Predictions of a model fitted to DFT for possibly hypothetical materials

| crystal | space group | case | theory | remark | result |
|---|---|---|---|---|---|
| VB2 on top of AlGaN2 (000-1) | - | - | ML-r2SCAN with HSE06 band edges | this method failed a lab check | barrier height Φ_Bn 1.65 eV |
| TiFe2Au8 | C2/m, No. 12 | - | ML-r2SCAN | - | plasma frequency 3.19 eV |
| zinc silicon phosphide (ZnSiP2) | I-42d, No. 122 | (110) surface | ML-RPBE | - | C adsorption energy (RPBE) 3.63 eV |
| amorphous HfSiO4/crystalline Sc3Nb interface | - | - | ML-r2SCAN | a learned potential made the glass; this method failed a lab check | effective work function 3.70 eV |
| FeAs4 | C222_1, No. 20 | sulfur incorporated on the arsenic sublattice | ML-HSE06 | further charges may be stable | acceptor ionization energy (0/-1) 1.42 eV |
| tin (Sn) | I4_1/amd, No. 141 | dilute-limit Co incorporation | ML-r2SCAN | - | heat of solution with respect to the pure elemental solute 1.30 eV |
| CaZnGa2Al | I-4m2, No. 119 | - | ML-PBEsol | - | B_0 67 GPa |
| Ni5CoS4 | C2, No. 5 | - | ML-HSE06 | - | predicted E_gap 0.00 eV |
| amorphous Al56Mg27Si17 oxide | - | - | ML-r2SCAN+rVV10 | a learned potential made the glass | gravimetric density 2.94 g cm⁻³ |
| Al | P63/mmc | dilute Ag solute | ML-r2SCAN+rVV10 | - | heat of solution with respect to the pure elemental solute 0.31 eV |
| Na7AgTe2O10 | P2_1/c, No. 14 | - | ML-r2SCAN | - | shear modulus G 38.5 GPa |
| Y2Ta2O7Cl2 | C2/m, No. 12 | - | ML-HSE06 | - | high-frequency dielectric constant 4.13 |
| SiGe (43.75% Ge)/SiGe (50% Ge) interface, strained to Si0.25Ge0.75 (110) | - | - | ML-HSE06+SOC | this method failed a lab check | barrier height for holes going from the first layer to the second layer -0.03 eV |
| Tl3GaO6 | R3, No. 146 | - | ML-r2SCAN | - | shear modulus G 44.2 GPa |
| CdIn2SiTe4 | R-3, No. 148 | - | ML-r2SCAN | - | CBM effective mass 0.44 m0 |
| K3Ba4Ga2P3Se16 | Pnma, No. 62 | - | ML-r2SCAN+rVV10 | - | predicted E_gap 1.67 eV |